A fitted model's guesses for real and hypothetical materials (not first-principles results)

Ca2Ge3O8 in C2/m by ML-r2SCANh -> optical dielectric constant 3.31
amorphous SiO2/HfO2 stack with an oxide layer whose cations are 50% sodium and 50% ytterbium by ML-DFT-r2SCAN (remark: a learned potential made the glass; this method failed a lab check; the HfO2 is largely crystalline) -> threshold voltage shift -1.032 V
In4Ga2Hg3Te12 in R3m, N substituting for Te, growth conditions giving the lowest defect formation energy by ML-r2SCAN+rVV10 with HSE06 band edges (remark: further charges may be stable) -> defect formation energy E^f for a mid-gap Fermi level 3.06 eV
Ca2Au3Te4Bi in P-4m2 by ML-DFT-r2SCAN -> estimated E_gap 0.00 eV
Bi28Hf5.8B5O61.2 glass by ML-DFT-r2SCAN (remark: a learned potential made the glass) -> static k value 23.9
KRbAlFeMo4O16 in Cm by ML-PBEsol+U -> ε_s 9.0
Au(001) on NbSi2(0001) (C40 structure) by ML-r2SCAN+rVV10 (remark: this method failed a lab check) -> ideal work of separation 2.83 J m⁻²
Pd(111)–ML SnS2 interface by ML-r2SCAN+rVV10 -> rigid work of separation 1.82 J m⁻²
MgCu2(110)/ZnO(0001)A by ML-r2SCAN+rVV10 (remark: this method failed a lab check) -> ideal work of separation 2.61 J m⁻²
LiP5 in P2_1/m, for T = 300 K by ML-DFT-r2SCAN -> lattice thermal conductivity κ_pure of isotopically pure material 2.31 W/mK
Na2Li9La2IrO11 in P-1 by ML-r2SCAN and HSE06 -> optical dielectric constant 3.69
crystalline In3W–HfO2 interface by ML-DFT-r2SCAN (remark: a learned potential made the glass) -> unrelaxed work of adhesion 0.73 J m⁻²
Ag3Hf on amorphous SiO2 by ML-DFT-r2SCAN (remark: a learned potential made the glass; this method failed a lab check) -> EWF 3.89 eV
TaIn (01-18) surface in R-3m by ML-DFT-r2SCAN -> specific surface energy 1.25 J m⁻²
Li2GeSe3 in P-1, Rh on Se's site by ML-r2SCAN+rVV10 with HSE06 band edges (remark: further charges may be stable) -> charge-state transition level (0/−1) referenced to the VBM 1.55 eV
HgCd2SeS2 in Cmc2_1, Nd substituting for Cd by ML-DD-RSH-CAM (remark: further charges may be stable; 4f levels left out) -> charge-state transition level (+1/0) referenced to the VBM 1.79 eV
Ge15.8Zr15.5Zn3.1O65.6 glass by ML-r2SCAN+rVV10 (remark: a learned potential made the glass) -> dens. 4.90 g/cm^3
Ca2GeAs4 in Pnma, (101) surface, from the bulk band edges by ML-DFT-r2SCAN -> ionization potential (IP) 3.97 eV
amorphous Zr37N56Ni7 by ML-DFT-r2SCAN (remark: a learned potential made the glass) -> dens. 5.83 g/cm^3
Co4Nb2O9 in P-3c1 by ML-DFT-r2SCAN -> shear modulus G 55 GPa
La29.1B13.7O43.5N13.7 glass by ML-r2SCAN+rVV10 (remark: a learned potential made the glass) -> dens. 5.58 g/cm^3
Al0.8Ge0.2O1.6 in contact with 4H-SiC by ML-r2SCAN with hybrid band edges (remark: a learned potential made the glass; this method failed a lab check) -> conduction-band offset ΔE_c (Al0.8Ge0.2O1.6 relative to 4H-SiC) 0.63 eV
MoCo3 (11-26) surface in R-3 by ML-DFT-r2SCAN -> vacuum work function 4.53 eV
C30H32N2O8 in P-1 by ML-r2SCAN+rVV10 -> average electron effective mass 7.6 m0